Estimates only: a machine-learned model predicted what each named method would give, and no value below is a calculation or measurement. Some random noise has been added.

Within ML-estimated HSE06, the pair binding energy (neutral charge states, negative if unbound) for substitutional Ag on the Ge site in the first coordination shell of a single Fe interstitial in SiGe (F-43m) comes to about 1.1 eV.
Turning to an extra Cr atom between lattice sites bound to a cluster of one Sb substituted next to a vacancy in germanium, the ML-estimated HSE06 attachment energy (one extra neutral interstitial joining a neutral cluster, positive if bound) amounts to 3.1 eV.
Q: What is the ML-estimated HSE06 complex binding energy (sum of the two neutral formation energies minus that of the neutral pair) for Y at a site normally held by Si paired with S occupying one Ge site at nearest-neighbour distance in SiGe, ordered as zinc blende (the real alloy is random)? A: about 2.99 eV.
When the nearest-neighbour configuration of the Ta interstitial and substitutional Ag on the Ge site in SiGe (F-43m) is treated with ML-estimated HSE06, the binding energy (drop in energy from two distant neutral defects to one neutral pair) is 2.1 eV.
In the ML-estimated HSE06 description of substitutional Zn on the Ge site and In substituting for Si in adjacent positions in the SiGe, ordered as zinc blende (the real alloy is random) lattice, the neutral-pair binding energy (positive when the pair is more stable than its separate neutral parts) is about 0.60 eV.
For reference, the ML-estimated HSE06 neutral complex binding energy for the Al-on-Si substitution in the first coordination shell of In at a site normally held by Ge in SiGe is 0.2 eV.
According to ML-estimated HSE06, the pair binding strength (energy by which the neutral pair lies below its separate neutral constituents) for the nearest-neighbour pair of a single H interstitial and Zr substituting for Si in silicon equals 1.67 eV.
In the case of Be on the Ge sublattice and the Ca_Ge substitutional defect side by side in SiGe (F-43m), the binding energy (cost of moving the two defects far apart, all species neutral) from ML-estimated HSE06 is 1.10 eV.
Evaluating the interstitial trapping energy for Li at an interstitial site added to the Bi2V cluster in Si (remark: all defects neutral) with ML-estimated HSE06 gives 1.3 eV.
